crystal  symmetry  case  theory  remark  result
Cd$_{3}$TeS$_{2}$  Fdd2  point defect $\mathrm{Rh_{S}}$  ML-DFT-HSE06  further charges may be stable  (1+/0) thermodynamic transition level below the conduction band edge 1.23 eV
Bi$_{2}$Se$_{2}$S  R$\bar{3}$m  -  ML-r2SCAN+rVV10  -  lattice vibrational free energy at 1000 K -500 meV per atom
FeGa$_{2}$Sb$_{3}$O$_{12}$  C2  -  ML-r2SCAN+U  -  bandgap pressure coefficient α$_{P}$ 42 meV/GPa
K$_{2}$Se$_{5}$  P2$_{1}$2$_{1}$2$_{1}$  (110) surface plane  ML-r2SCAN+rVV10  -  estimated band gap at the surface 1.04 eV